Ba2Nb2O9Sr2 (No. 15), V_Nb^{×} defect, Nb-rich conditions; ML-DFT (r2SCAN); formation energy 13.82 eV
aluminum silicon boron oxynitride glass (Al0.78Si0.15B0.07O0.691N0.589); ML-r²SCAN+rVV10 (remark: a learned potential made the glass); E-modulus 187 GPa
orthorhombic HfO3Sr (No. 62), Hf and Sr on each other's sites, charge: 0; ML-DFT (r2SCAN); formation energy of a close antisite pair 4.48 eV
SnP3/4H-SiC (000-1); ML-r²SCAN with HSE06 band edges (remark: this method failed a lab check); Φ_Bn 0.85 eV
amorphous BTbO3 on InSb; ML-r²SCAN with hybrid band edges (remark: a learned potential made the glass; this method failed a lab check; 4f levels left out); conduction band offset (BTbO3 minus InSb) 3.93 eV
Cs4Hf2TeSeO12 (C2); ML-r²SCAN, averaged at 300 K, over all directions; ⟨m_h*⟩ 5.7 mₑ
a-SiO2/a-HfO2 heterostructure with a ternary oxide interlayer of 50 cation% Dy and 50 cation% C at a cation sheet density of 3.6×10¹⁴ cm⁻²; ML-DFT (r2SCAN) (remark: a learned potential made the glass; this method failed a lab check; the HfO2 is largely crystalline); shift in threshold voltage -0.380 V
amorphous Sb51Ge6Se43; ML-r²SCAN+rVV10 (remark: a learned potential made the glass); density 5.46 g/cm^3
CaO2 (No. 15); ML-r²SCANh (remark: without LO-TO splitting); top zone-centre optical mode 897 cm^-1
Sc2NiAl (Fm-3m); ML-DFT (r2SCAN); Drude plasma energy ħΩ_p 4.40 eV
amorphous Fe61Co23B16; ML-DFT (r2SCAN) (remark: a learned potential made the glass); formation energy per atom 0.03 eV/atom
Ca3MgNiScZn9 (No. 186); ML-DFT (r2SCAN); ρ(300 K) 37.6 uOhm cm
AuSbSnTe3 (No. 11), (001) surface plane; ML-r²SCAN+rVV10; E_vac − E_VBM 4.78 eV
Hf4MnZn3 (No. 123); ML-DFT (r2SCAN); shear modulus G 62 GPa
Cu2MnS3SiTe (No. 8), evaluated at temperature T = 300 K; ML-DFT (r2SCAN); phonon thermal conductivity of the isotopically pure crystal 3.8 W/m-K
amorphous Si88Mg12 oxynitride with 16% N; ML-DFT (r2SCAN) (remark: a learned potential made the glass); predicted bandgap with tail states 3.93 eV